Machine-learning estimates for known or invented materials (not calculations).

## orthorhombic P₂O₅(012) slab (Pnma)
ML-r2SCAN results
ionization potential: 9.71 eV

## Bi2SnTe4 (Pnma), (100) surface
ML-r2SCAN results
ionization potential: 4.94 eV

## orthorhombic KAsBr₂F₂(100) slab (P222₁)
ML-r2SCAN+rVV10 results
ionization potential: 6.74 eV

## Cs2CdTiO4 (I-4), (100) surface
ML-r2SCAN results
ionization potential: 4.86 eV

## Cs2HgBr4 (Pnma), (102) surface
ML-r2SCAN+rVV10 results
ionization potential: 6.13 eV

## monoclinic CuHgSi₃N₅(001) slab (C2)
ML-r2SCAN results
ionization potential: 4.54 eV

## triclinic Tl₂GeSe₃(100) slab (P1̄)
ML-r2SCAN results
ionization potential: 5.06 eV

## monoclinic BaNb₂N₄(010) slab (Cc)
ML-r2SCAN results
ionization potential: 3.89 eV